an ML model of the study of adsorption in HSE06 (starting from r²SCAN's structures) gives the (110) surface plane of BiPbPd in F-43m an adsorption energy of F by HSE06 of -0.04 eV.
ML-r²SCAN+rVV10 with HSE06 band edges predicts that the Re(0001)/zinc blende-type BP(110) interface has an electron barrier of 1.31 eV.
ML-r²SCAN with hybrid band edges gives YO1.29N0.14 on a WSe2 monolayer substrate (remark: a learned potential made the glass; this method failed a lab check) an electron barrier of 2.61 eV.
ML-r²SCAN with HSE06 band edges gives the YSn3/AlGaAs2(110) interface (remark: this method failed a lab check) an electron barrier of 0.93 eV.
ML-r2SCAN meta-GGA predicts that the (10-1) surface plane of Bi2C2NiO12Zn4 in P-1 (from the bulk band edges) has an ionization energy of 5.88 eV.
ML-r²SCAN+rVV10 with HSE06 band edges predicts that P63/mmc Zr(0001) on R-3m TlBiS2(01-12) (remark: this method failed a lab check) has an electron barrier of -0.05 eV.
ML-r2SCAN meta-GGA predicts that CInNb3 in Cmcm has a predicted band gap of 0.00 eV.
ML-r2SCAN meta-GGA gives Mg3ZnS4 in I-42m a mean linear thermal expansion at 300 K of 5.8 ppm/K.
ML-r²SCAN+rVV10 predicts that Pb(111) on SrO-ended SrTiO3(001) (cubic perovskite structure) (remark: this method failed a lab check) has a work of separation of 0.48 J/m².
ML-r2SCAN meta-GGA gives Ca6Pd5Zn in P3 a bulk modulus of 49.9 GPa.
ML-r2SCAN meta-GGA predicts that O3Si2 in R-3 has an electronic permittivity by r2SCAN of 2.91.
ML-r²SCAN+rVV10 gives amorphous In85Sr15 oxide (remark: a learned potential made the glass) a density of 6.48 g/cm³.
ML-r²SCAN with HSE06 band edges predicts that the NbTe2/6H-SiC(0001) interface (remark: this method failed a lab check) has an electron barrier of 0.31 eV.
ML-RPBE gives the (010) surface plane of CuHfNiRh in Pmmm an adsorption energy of O by RPBE of -0.78 eV.
ML-r²SCAN+rVV10 predicts that amorphous B at 2.484 g/cm³ (remark: a learned potential made the glass) has a formation energy of 0.21 eV/atom.
ML-r2SCAN meta-GGA predicts that the (100) surface plane of Mo3O12Y2 in Pba2 has a surface energy of 0.48 J/m2.